Machine-learning estimates, not calculations

Calculations on Im-3m Na(100) on Cmcm ScSi(111) with surrogate r2SCAN+rVV10 yield a work of separation of 0.82 J/m². With surrogate r2SCAN+rVV10, we obtain for Na(110) on TiO2(101) (anatase structure) (remark: this method failed a lab check: a work of adhesion's change between two substrates) a work of separation of 1.13 J/m². With surrogate r2SCAN+rVV10, we obtain for the Ti₂AlN (0001) (P6₃/mmc)/GaSb (111)A (F4̄3m) interface (remark: this method failed a lab check: work of separation) a work of separation of 3.07 J/m². Calculations on the ScPt (111) (Pm3̄m)/Ge₂As₂Te₅ (0001) (P3̄m1) interface with surrogate r2SCAN+rVV10 (remark: this method failed a lab check: work of separation) yield a work of separation of 1.89 J/m².